A fitted model's guesses for real and hypothetical materials (not calculations).

Compound  Symmetry  Functional  Remark  Result
a-SiO2/a-HfO2 interface with Dy–Gd oxide interlayer (cation ratio 50:50, total cation dose 3.6×10¹⁴ cm⁻²)  -  ML-DFT (r2SCAN)  a learned potential made the glass; this method failed a lab check; the HfO2 is largely crystalline  threshold shift -0.416 V
BaMoSbO6  P312  ML-r2SCAN+U  -  hole mass 5.8 m_e
amorphous Al0.46In0.44Sn0.1Ox  -  ML-DFT (r2SCAN)  a learned potential made the glass  static dielectric constant 12.5
SiSnSe  Pca2_1  ML-HSE06 with spin-orbit coupling  -  estimated band gap 0.56 eV